Estimated by a model fitted to DFT

We ran ML-estimated r²SCAN+rVV10 on B2 HoHg (100) with a tetragonal Cr5B3 (001) overlayer and found that its ideal work of separation (W_sep) is 4.29 J/m2. We ran ML-estimated r²SCAN+rVV10 on Pm-3m TiIr3(110) on I4/mcm TiSb2(112) and found that its ideal work of separation (W_sep) is 3.92 J/m2. We ran ML-estimated r²SCAN+rVV10 on cubic ZnSe (100) with a TiSi2 (010) [Cmcm] overlayer (remark: this method failed a lab check: work of separation) and found that its ideal work of separation (W_sep) is 1.42 J/m2. We ran ML-estimated r²SCAN+rVV10 on tetragonal Sr4P2O (001) with a Cu3Au-type HfIr3 (100) overlayer (remark: this method failed a lab check: work of separation) and found that its ideal work of separation (W_sep) is 2.1 J/m2. We ran ML-estimated r²SCAN+rVV10 on TiSi2 (010) [Cmcm] with a hexagonal ZrB2 (11-20) overlayer and found that its ideal work of separation (W_sep) is 3.81 J/m2. We ran ML-estimated r²SCAN+rVV10 on Pm-3m TbZn(110) on P63mc GaN(10-10) (remark: this method failed a lab check: work of separation) and found that its ideal work of separation (W_sep) is 2.22 J/m2. We ran ML-estimated r²SCAN+rVV10 on cubic ZnS (111)B with a hexagonal NiSb (0001) overlayer (remark: this method failed a lab check: work of separation) and found that its ideal work of separation (W_sep) is 2.36 J/m2. When I4/mcm Ni2B(101) on P-6m2 NbN(10-12) is calculated with ML-estimated r²SCAN+rVV10, the ideal work of separation (W_sep) is 4 J/m2. When tetragonal PaAs2 (001) with a cubic TbHg (100) overlayer is calculated with ML-estimated r²SCAN+rVV10, the ideal work of separation (W_sep) is 2.44 J/m2. We ran ML-estimated r²SCAN+rVV10 on Im-3m Nb(100) on P63/mmc Cr2AlC(0001) and found that its ideal work of separation (W_sep) is 4.51 J/m2. We ran ML-estimated r²SCAN+rVV10 on ferroelectric orthorhombic HfO2 (100) with a β-Co (100) overlayer (remark: this method failed a lab check: work of separation) and found that its ideal work of separation (W_sep) is 1.73 J/m2. We ran ML-estimated r²SCAN+rVV10 on hexagonal LaCu2 (10-11) with a tetragonal YSi2 (001) overlayer and found that its ideal work of separation (W_sep) is 2.55 J/m2. We ran ML-estimated r²SCAN+rVV10 on Pmmn Cu3Sn(100) on I4/mmm TiH2(101) and found that its ideal work of separation (W_sep) is 1.71 J/m2. When Fd-3m LuIr2(111) on Fm-3m YB12(111) is calculated with ML-estimated r²SCAN+rVV10, the ideal work of separation (W_sep) is 6.08 J/m2. We ran ML-estimated r²SCAN+rVV10 on body-centered cubic W (110) with a body-centered cubic K (100) overlayer and found that its ideal work of separation (W_sep) is 0.91 J/m2. When Fm-3m Ni(110) on R-3m Pt2Te3(0001) is calculated with ML-estimated r²SCAN+rVV10, the ideal work of separation (W_sep) is 2.18 J/m2. When orthorhombic Y3Ge4 (001) with a face-centered cubic Au (111) overlayer is calculated with ML-estimated r²SCAN+rVV10, the ideal work of separation (W_sep) is 2.3 J/m2. We ran ML-estimated r²SCAN+rVV10 on monoclinic Gd3BiO3 (001) with a GaSe (0001) [P63/mmc] overlayer and found that its ideal work of separation (W_sep) is 0.61 J/m2. When Pm-3m YbIn(111) on Cmcm ZrSi2(001) is calculated with ML-estimated r²SCAN+rVV10, the ideal work of separation (W_sep) is 1.97 J/m2. When face-centered cubic Au (100) with a cubic ScB12 (110) overlayer is calculated with ML-estimated r²SCAN+rVV10, the ideal work of separation (W_sep) is 2.87 J/m2. We ran ML-estimated r²SCAN+rVV10 on tetragonal LaOBr (001) with a tetragonal BaCu2O2 (001) overlayer and found that its ideal work of separation (W_sep) is 0.47 J/m2. When monoclinic Ga2O3 (100) with a hexagonal Ti (0001) overlayer is calculated with ML-estimated r²SCAN+rVV10 (remark: this method failed a lab check: work of separation), the ideal work of separation (W_sep) is 2.75 J/m2. We ran ML-estimated r²SCAN+rVV10 on orthorhombic ScSi (010) with an anti-ThCr2Si2-type Gd2BiO2 (103) overlayer and found that its ideal work of separation (W_sep) is 1.54 J/m2. We ran ML-estimated r²SCAN+rVV10 on rhombohedral RhF3 (01-12) with an orthorhombic CdP2 (010) overlayer and found that its ideal work of separation (W_sep) is 1.3 J/m2. We ran ML-estimated r²SCAN+rVV10 on orthorhombic ScGe2 (010) with a tetragonal Ti2N (210) overlayer and found that its ideal work of separation (W_sep) is 3.48 J/m2. When trigonal Mg3Sb2 (10-11) with a tetragonal FePt (101) overlayer is calculated with ML-estimated r²SCAN+rVV10 (remark: this method failed a lab check: work of separation), the ideal work of separation (W_sep) is 1.7 J/m2. We ran ML-estimated r²SCAN+rVV10 on cubic TbHg (100) with a cubic TiN (100) overlayer and found that its ideal work of separation (W_sep) is 2.15 J/m2. When hexagonal TaB2 (10-11) with a body-centered cubic Nb (110) overlayer is calculated with ML-estimated r²SCAN+rVV10, the ideal work of separation (W_sep) is 4.17 J/m2. We ran ML-estimated r²SCAN+rVV10 on cubic FeNi3 (111) with a tetragonal Nb5Si3 (110) overlayer and found that its ideal work of separation (W_sep) is 3.97 J/m2. We ran ML-estimated r²SCAN+rVV10 on tetragonal PtS (101) with an A15 W (110) overlayer (remark: this method failed a lab check: work of separation) and found that its ideal work of separation (W_sep) is 3.45 J/m2. When hexagonal NbN (10-12) with a body-centered cubic W (111) overlayer is calculated with ML-estimated r²SCAN+rVV10, the ideal work of separation (W_sep) is 4.76 J/m2. We ran ML-estimated r²SCAN+rVV10 on Pnnm Pd2B(101) on Pm-3m Sr3SnO(110) and found that its ideal work of separation (W_sep) is 1.85 J/m2.